Estimates, from a fitted model

For each compound: ML-estimated fundamental band gap [electron volts]; ML-estimated volume per atom [Å³]
SmAgSe2 | 1.62 25
Li2CoSn3O0.64S7.36 | 1.54 20
Ba3CaCd8Sb8 | 0.28 31
CdSe0.08S0.92 (space group P63mc, No. 186) | 2.32 25
CsPbCl0.31Br2.69 | 2.39 38
La0.26Y0.74H3 | 2.34 10.2
Zr0.032Hf0.002N0.816B2 | 2.69 8.4
RbVGeS5 | 1.35 25
SmHg3(TeBr3)2 | 2.45 33
Al0.95Ge0.05Se (space group P63/mmc, No. 194) | 2.37 24
K3ScSn0.1Ge1.9Se7 | 1.89 29
Sb1.8La0.2Se3 | 0.97 27
Na5IO6 | 3.44 12.3
LiLuO2 | 6.21 12.2
Sc1.99Si0.01O3 | 6.07 11.9
Na2MnGeO4 | 3.28 13.8
NaTmHgSb2 | 0.36 28
KCl3 (potassium trichloride) | 3.32 28
In2PTe3 | 0.98 31
LaPS2O | 3.27 21
Ge3Fe4O12 | 2.29 11.2
AlSe (aluminium monoselenide) | 2.32 24
B4Fe(SbSe5)2 | 1.32 22
CsYSnS4 (space group P21, No. 4) | 2.69 29
Mg0.19Ni0.81Fe2O4 | 2.01 10.3
Cu0.04Zn1.06Al1.8Ge0.1O4 (space group Fd-3m) | 4.78 9.5
CoCdTe2 | 0.90 28
Ba3Nd2As4Se16 | 1.61 29
MgAsS3 | 2.70 22
Ba2CdSb2O6 (space group C2/m, No. 12) | 3.14 18.0
CaGa2CuO5 | 2.54 11.5
La(CuS)3 | 1.64 18.3